Estimated by a model fitted to DFT

Formula, Symmetry, System, Theory, Remark, Result
corundum (aluminium oxide), -, N dopant on an O site complexed with a Fe dopant on an Al site (N_O–Fe_Al), ML-predicted HSE06 hybrid DFT, shallow levels aren't counted, transition level ε(−2/−3) measured from the VBM 8.08 eV
low quartz (silicon dioxide), -, Li interstitial defect complexed with a Cr interstitial defect (Li_i–Cr_i), ML-estimated HSE06 hybrid DFT, shallow levels aren't counted, acceptor ionization energy (0/−1) 7.11 eV
2H-molybdenum(IV) sulfide, No. 194, N interstitial defect complexed with a Mo vacancy defect (N_i–Vac_Mo), surrogate HSE06 hybrid DFT, shallow levels aren't counted, acceptor ionization energy (0/−1) 0.4 eV
beta-gallia, No. 12, Mo dopant on a Ga site complexed with a Cl dopant on an O site (Mo_Ga–Cl_O), surrogate HSE06 hybrid DFT, shallow levels aren't counted, transition level ε(+2/+1) measured from the VBM 2.57 eV
diamond cubic silicon, -, Sb at a substitutional site complexed with Nb at a substitutional site (Sb_Si–Nb_Si), surrogate HSE06 hybrid DFT, shallow levels aren't counted, transition level ε(+2/+1) measured from the VBM 0.53 eV
HfO2, Pca21, Ag on Hf's site next to Se on O's site, surrogate HSE06 hybrid DFT, shallow levels aren't counted, transition level ε(+1/−1) measured from the VBM 2.09 eV
zinc-blende GaP, F-43m, Li on Ga's site next to interstitial Ni, ML-estimated HSE06 hybrid DFT, shallow levels aren't counted, transition level ε(−1/−2) measured from the VBM 1.48 eV
zinc-blende GaAs, F-43m, Ga on As's site next to P on Ga's site, ML-estimated HSE06 hybrid DFT, shallow levels aren't counted, transition level ε(+1/0) measured from the VBM 0.11 eV
4H-silicon carbide, No. 186, vanadium dopant on a Si site complexed with a Bi dopant on a C site, ML-predicted HSE06 hybrid DFT, shallow levels aren't counted, transition level ε(+2/+1) measured from the VBM 0.8 eV
ordered Hf0.5Zr0.5O2, No. 7, "native O interstitial complexed with an As dopant on a Zr site (O_i–As_Zr), an ordered alloy", ML-HSE06 hybrid DFT, shallow levels aren't counted, transition level ε(−3/−5) measured from the VBM 4.98 eV
wurtzite aluminum nitride, No. 186, Al vacancy defect complexed with a Br dopant on a N site (Vac_Al–Br_N), ML-HSE06 hybrid DFT, shallow levels aren't counted, transition level ε(+2/+1) measured from the VBM 0.93 eV
wurtzite gallium(III) nitride, No. 186, Cr interstitial defect complexed with a Si dopant on a N site (Cr_i–Si_N), surrogate HSE06 hybrid DFT, shallow levels aren't counted, transition level ε(+2/+1) measured from the VBM 1.2 eV
rhombohedral lanthanum aluminum oxide, -, Mn interstitial defect complexed with an Y dopant on a La site (Mn_i–Y_La), estimated HSE06 hybrid DFT, shallow levels aren't counted, transition level ε(+1/0) measured from the VBM 3.64 eV
zinc-blende SiGe, F-43m, "Be on Ge's site next to Fe on Ge's site, an ordered alloy", ML-predicted HSE06 hybrid DFT, shallow levels aren't counted, acceptor ionization energy (0/−1) 0.12 eV
wurtzite zinc(II) oxide, -, Ni interstitial defect complexed with an As dopant on a Zn site (Ni_i–As_Zn), ML-predicted HSE06 hybrid DFT, shallow levels aren't counted, transition level ε(+3/+2) measured from the VBM 0.97 eV
beta-silicon nitride, No. 176, Ti dopant on a Si site complexed with a Na dopant on a Si site (Ti_Si–Na_Si), ML-HSE06 hybrid DFT, shallow levels aren't counted, transition level ε(−3/−4) measured from the VBM 5.4 eV
tetragonal germanium oxide, -, Ti dopant on a Ge site complexed with a Li dopant on a Ge site (Ti_Ge–Li_Ge), estimated HSE06 hybrid DFT, shallow levels aren't counted, transition level ε(+1/0) measured from the VBM 0.52 eV
HfSiO4, I41/amd, C on O's site next to Mg on Si's site, estimated HSE06 hybrid DFT, shallow levels aren't counted, transition level ε(+3/+2) measured from the VBM 2.41 eV
ceria (cerium(IV) oxide), -, Cu interstitial defect complexed with a Li dopant on a Ce site (Cu_i–Li_Ce), surrogate HSE06 hybrid DFT, shallow levels aren't counted, transition level ε(+1/0) measured from the VBM 0.99 eV
bromellite (beryllia), -, Te dopant on an O site complexed with a Li dopant on a Be site (Te_O–Li_Be), estimated HSE06 hybrid DFT, shallow levels aren't counted, acceptor ionization energy (0/−1) 3.33 eV
cubic indium sesquioxide, -, Ti dopant on an In site complexed with a N dopant on an O site (Ti_In–N_O), ML-predicted HSE06 hybrid DFT, shallow levels aren't counted, transition level ε(+4/+3) measured from the VBM 0.88 eV